Cs<sub>11</sub>Pr<sub>2</sub>Zr<sub>6</sub>Br<sub>8</sub>O<sub>27</sub> [C2/m]
functional: ML-r2SCAN+rVV10 shifted to the HSE06 gap
optical absorption coefficient for vertical transitions at a wavelength of 589 nm: 0 per μm

CsPb<sub>2</sub>Br<sub>5</sub> [I4/mcm]
functional: ML-r2SCAN+rVV10 shifted to the HSE06 gap
optical absorption coefficient for vertical transitions at a wavelength of 589 nm: 0 per μm

rhombohedral AlRb₃Cl₆ [No. 146]
functional: ML-r2SCAN shifted to the HSE06 gap
optical absorption coefficient for vertical transitions at a wavelength of 589 nm: 0 per μm

K<sub>4</sub>MgCdPb<sub>2</sub> [C2/m]
functional: ML-r2SCAN shifted to the HSE06 gap + spin-orbit coupling
optical absorption coefficient for vertical transitions at a wavelength of 589 nm: 64 per μm

RaMnF<sub>4</sub> [Cmc2<sub>1</sub>]
functional: ML-r2SCAN+U shifted to the HSE06 gap
optical absorption coefficient for vertical transitions at a wavelength of 589 nm: 0 per μm

C<sub>2</sub>H<sub>6</sub>P<sub>2</sub>S<sub>6</sub> [P2<sub>1</sub>/c]
functional: ML-r2SCAN+rVV10 shifted to the HSE06 gap
optical absorption coefficient for vertical transitions at a wavelength of 589 nm: 0 per μm

Hg5O4Br2 [Ibam]
functional: ML-r2SCAN shifted to the HSE06 gap
optical absorption coefficient for vertical transitions at a wavelength of 589 nm: 1 per μm

Nb<sub>2</sub>Pt<sub>2</sub>MgSi [Pm]
functional: ML-r2SCAN shifted to the HSE06 gap
optical absorption coefficient for vertical transitions at a wavelength of 589 nm: 27 per μm

K<sub>2</sub>Ba<sub>4</sub>NiMo<sub>2</sub>O<sub>16</sub> [R3]
functional: ML-r2SCAN+rVV10 shifted to the HSE06 gap
optical absorption coefficient for vertical transitions at a wavelength of 589 nm: 0 per μm

K<sub>2</sub>Ag<sub>2</sub>ZrTe<sub>4</sub> [C222]
functional: ML-r2SCAN+rVV10 shifted to the HSE06 gap
optical absorption coefficient for vertical transitions at a wavelength of 589 nm: 0 per μm

Cs<sub>3</sub>HgZn<sub>2</sub>F<sub>9</sub> [P-3m1]
functional: ML-r2SCAN shifted to the HSE06 gap
optical absorption coefficient for vertical transitions at a wavelength of 589 nm: 0 per μm

Y2Se2S [C2/m]
functional: ML-r2SCAN shifted to the HSE06 gap
optical absorption coefficient for vertical transitions at a wavelength of 589 nm: 0 per μm

Ba<sub>2</sub>Lu<sub>3</sub>GeSe<sub>8</sub> [C2/m]
functional: ML-r2SCAN shifted to the HSE06 gap
optical absorption coefficient for vertical transitions at a wavelength of 589 nm: 3 per μm

KCaVF<sub>6</sub> [P-31c]
functional: ML-r2SCAN+U shifted to the HSE06 gap
optical absorption coefficient for vertical transitions at a wavelength of 589 nm: 0 per μm

Tl2PbCeS4 [P2/m]
functional: ML-r2SCAN+rVV10 shifted to the HSE06 gap
optical absorption coefficient for vertical transitions at a wavelength of 589 nm: 8 per μm

Mn<sub>3</sub>SF<sub>6</sub> [P1]
functional: ML-r2SCAN+U shifted to the HSE06 gap
optical absorption coefficient for vertical transitions at a wavelength of 589 nm: 3 per μm

ZnNiAsO(PO<sub>4</sub>)<sub>2</sub> [Pnma]
functional: ML-r2SCAN+U shifted to the HSE06 gap
optical absorption coefficient for vertical transitions at a wavelength of 589 nm: 0 per μm

ordered Rb<sub>0.5</sub>Na<sub>0.5</sub>I [R-3m]
functional: ML-r2SCAN shifted to the HSE06 gap + spin-orbit coupling
optical absorption coefficient for vertical transitions at a wavelength of 589 nm: 0 per μm

Pb15CuS48 [Cm]
functional: ML-r2SCAN+rVV10 shifted to the HSE06 gap
optical absorption coefficient for vertical transitions at a wavelength of 589 nm: 10 per μm

LiBr [P6<sub>3</sub>mc]
functional: ML-r2SCAN shifted to the HSE06 gap
optical absorption coefficient for vertical transitions at a wavelength of 589 nm: 0 per μm

PbSbO2I [Cmcm]
functional: ML-r2SCAN shifted to the HSE06 gap
optical absorption coefficient for vertical transitions at a wavelength of 589 nm: 0 per μm

SrEu(CN2)Cl2 [P-1]
functional: ML-r2SCAN shifted to the HSE06 gap
optical absorption coefficient for vertical transitions at a wavelength of 589 nm: 0 per μm

Rb2Nb2SiRhS5O8 [C2/c]
functional: ML-r2SCAN+rVV10 shifted to the HSE06 gap
optical absorption coefficient for vertical transitions at a wavelength of 589 nm: 1 per μm

Ca<sub>2</sub>Bi<sub>10</sub>O<sub>17</sub> [P1]
functional: ML-r2SCAN+rVV10 shifted to the HSE06 gap
optical absorption coefficient for vertical transitions at a wavelength of 589 nm: 0 per μm

RbCo(PO<sub>4</sub>)<sub>2</sub> [P-1]
functional: ML-r2SCAN shifted to the HSE06 gap
optical absorption coefficient for vertical transitions at a wavelength of 589 nm: 5 per μm

K2CeCl6 [C2/m]
functional: ML-r2SCAN+rVV10 shifted to the HSE06 gap
optical absorption coefficient for vertical transitions at a wavelength of 589 nm: 0 per μm

CePuI<sub>6</sub> [P-6]
functional: ML-r2SCAN+U shifted to the HSE06 gap
optical absorption coefficient for vertical transitions at a wavelength of 589 nm: 0 per μm

HoClF<sub>2</sub> [Cmcm]
functional: ML-r2SCAN shifted to the HSE06 gap
optical absorption coefficient for vertical transitions at a wavelength of 589 nm: 0 per μm

Sm<sub>3</sub>SbS<sub>5</sub>Br<sub>2</sub> [P1]
functional: ML-r2SCAN+rVV10 shifted to the HSE06 gap
optical absorption coefficient for vertical transitions at a wavelength of 589 nm: 0 per μm

Ga2Ge2O7 [P21/c]
functional: ML-r2SCAN shifted to the HSE06 gap
optical absorption coefficient for vertical transitions at a wavelength of 589 nm: 0 per μm

PbCoF<sub>5</sub> [Pcc2]
functional: ML-r2SCAN+U shifted to the HSE06 gap
optical absorption coefficient for vertical transitions at a wavelength of 589 nm: 0 per μm

TlPbI<sub>2</sub>Br [Cmcm]
functional: ML-r2SCAN+rVV10 shifted to the HSE06 gap
optical absorption coefficient for vertical transitions at a wavelength of 589 nm: 0 per μm